# Approximate values from a learned model for real and hypothetical materials (not calculations)

Compound, Space group, System, Functional, Remark, Result
"amorphous Se-Ge-Ga (35 at.% Ge and 6 at.% Ga, balance Se)", -, -, an ML model of a learned potential, -, density 4.48 g/cm^3
InGaAs₂(110)–V interface, -, -, ML-r²SCAN, -, interfacial energy per unit area (γ_int) 0.23 J m-2
cubic Ag₄SnBi, F4̄3m, -, ML-r²SCAN, -, rigidity modulus 16.8 GPa
SiSnGeS6, I-42d, interstitial Si, ML-HSE, further charges may be stable, (+1/0) level relative to the valence band maximum 1.82 eV
rhombohedral As₂S₃, R3̄m, -, ML-GW (G₀W₀@HSE06), -, estimated bandgap energy 1.10 eV
amorphous Sn50In50 oxide, -, -, ML-r²SCAN, a learned potential made the glass, DC dielectric constant 15.5
cubic Zr₆Sc₂FeCo₂P₃, P4₃32, -, ML-r²SCAN, -, formation enthalpy -0.80 eV per atom
Bi2Mg4O9, P-3c1, Sn on Bi's site, ML-r2SCAN with HSE06 band edges, further charges may be stable, (0/-1) level relative to the valence band maximum 1.18 eV
cubic La₆Rh₁₇Si₇, Fm3̄m, -, ML-r²SCAN, -, rigidity modulus 59 GPa
trigonal Zr₁₀Mg₆N, P3̄1m, -, ML-r²SCAN, -, electron-phonon resistivity at 300 K 142 μΩ·cm
"ZrTe(101̄1)/BaSi₂O₅(100) interface, fit 2", -, -, ML-r2SCAN+rVV10, this method failed a lab check, separation work 0.67 J m-2
"amorphous LaBMgON (24.9 at.% La, 14.6 at.% B, 3.4 at.% Mg, 45.6 at.% O and 11.4 at.% N)", -, -, ML-r2SCAN+rVV10, a learned potential made the glass, Young's modulus E 75 GPa
AlN(0001)–ErAs interface, -, -, ML-r²SCAN, -, interfacial energy per unit area (γ_int) 1.90 J m-2
ScFe4N, C2/c, (100) surface, ML-r²SCAN, -, H adsorption energy (r2SCAN) -0.86 eV
amorphous Hf59Pb20Ge13Zr8 oxide, -, -, ML-r2SCAN with HSE06's shift, a learned potential made the glass; this method failed a lab check, estimated Tauc optical gap 4.17 eV
orthorhombic VSe, Cmcm, -, ML-HSE, -, estimated bandgap energy 2.40 eV